Neural-network predictions (not simulated directly)

HoRh2Ge2 (I4/mmm); ML-r2SCAN; ω_p: 4.13 eV